CaV₂O₆ (calcium metavanadate) in Pbcn, single Ca ↔ V site swap, charge: 0 by ML-r²SCAN -> formation energy of a close antisite pair 3.31 eV
Ti₂CCl₂–ML ZrS₃ interface by ML-r²SCAN+rVV10 with HSE06 band edges (remark: this method failed a lab check) -> n-SBH 0.23 eV
TiB on AlN(10-10) by ML-r²SCAN with HSE06 band edges (remark: this method failed a lab check) -> n-SBH 2.45 eV
PuHfTa₂Nb₂O₂(001) surface in P4mm by an ML model of the study of adsorption in HSE06 (starting from r²SCAN's structures) -> E_ads(H) from HSE06 -0.30 eV